Estimated by a model fitted to DFT

a film of V6Si5 (011) on Nb (110) was studied in surrogate r2SCAN+rVV10, where its work of separation per unit area equals 4.05 J m⁻². a film of Pd5B2 (201) on MgPd (100) was studied in surrogate r2SCAN+rVV10, where its work of separation per unit area equals 2.95 J m⁻². a film of HfN (100) on SrSnO3 (001) was studied in surrogate r2SCAN+rVV10 (remark: this method failed a lab check: work of separation), where its work of separation per unit area equals 3.27 J m⁻². a film of FeNi3 (111) on CoSi2 (111) was studied in surrogate r2SCAN+rVV10, where its work of separation per unit area equals 4 J m⁻². Within surrogate r2SCAN+rVV10, a film of IrO2 (100) on RuO2 (110) is found to have a work of separation per unit area of 1.3 J m⁻². Within surrogate r2SCAN+rVV10, a film of ZrTe (11-20) on ZrH2 (112) is found to have a work of separation per unit area of 1.62 J m⁻². a film of FeCo (110) on CrB4 (101) was studied in surrogate r2SCAN+rVV10, where its work of separation per unit area equals 4.3 J m⁻². Within surrogate r2SCAN+rVV10, Cmcm Nb2B3(010) on P42/mnm RuO2(110) is found to have a work of separation per unit area of 4.51 J m⁻². a film of TiRu (100) on Xe (111) was studied in surrogate r2SCAN+rVV10 (remark: this method failed a lab check: work of separation), where its work of separation per unit area equals 0.38 J m⁻². Within surrogate r2SCAN+rVV10, a film of Ta2N (10-10) on ZrTe (10-11) is found to have a work of separation per unit area of 3.36 J m⁻². Within surrogate r2SCAN+rVV10, a film of TlCl (110) on PbSe (110) is found to have a work of separation per unit area of 0.43 J m⁻². Pt3Sn(111) on SrMoO4(001) (scheelite structure) was studied in surrogate r2SCAN+rVV10 (remark: this method failed a lab check: a work of adhesion's change between two substrates), where its interface separation energy equals 0.7 J m⁻². P63/mmc TaS2(0001) on Fm-3m CaO(100) was studied in surrogate r2SCAN+rVV10 (remark: this method failed a lab check: work of separation), where its work of separation per unit area equals 0.57 J m⁻². a film of Ba2PCl (10-14) on Mg2Si (110) was studied in surrogate r2SCAN+rVV10, where its work of separation per unit area equals 0.89 J m⁻². Within surrogate r2SCAN+rVV10, a film of NaHF2 (01-12) on CdP2 (110) is found to have a work of separation per unit area of 0.42 J m⁻². a film of NbTe4 (100) on NaCl (110) was studied in surrogate r2SCAN+rVV10 (remark: this method failed a lab check: work of separation), where its work of separation per unit area equals 0.21 J m⁻². a film of ZnSnAs2 (101) on MoSe2 (0001) was studied in surrogate r2SCAN+rVV10, where its work of separation per unit area equals 0.25 J m⁻². P4/nmm SrHCl(001) on P21 Te2O5(001) was studied in surrogate r2SCAN+rVV10, where its work of separation per unit area equals 0.35 J m⁻². Within surrogate r2SCAN+rVV10, a film of PbSe (100) on IrF3 (10-11) is found to have a work of separation per unit area of 1.64 J m⁻². a film of Pt (100) on HoTl (110) was studied in surrogate r2SCAN+rVV10, where its work of separation per unit area equals 4.59 J m⁻². Pm-3m NbRh3(100) on R-3m LiCoO2(10-14) was studied in surrogate r2SCAN+rVV10 (remark: this method failed a lab check: work of separation), where its work of separation per unit area equals 3.42 J m⁻². R-3c InF3(10-14) on P63mc GaN(11-20) was studied in surrogate r2SCAN+rVV10, where its work of separation per unit area equals 2.03 J m⁻². Within surrogate r2SCAN+rVV10, a film of TiAlN2 (001) [rock salt (100)] on TiSi2 (010) [Cmcm] is found to have a work of separation per unit area of 2.88 J m⁻². a film of ThO2 (110) on AlInP2 (001) [zincblende (100)] was studied in surrogate r2SCAN+rVV10, where its work of separation per unit area equals 1.24 J m⁻².